# Output of a DFT surrogate for materials that may not exist (not calculations)

We ran ML-HSE06 on In2VSe4 (P-3m1) and found that its estimated energy gap is 0.96 eV.
When Ba15Ca5Te16S4 (#227) is calculated with ML-HSEsol, the estimated energy gap is 2.34 eV.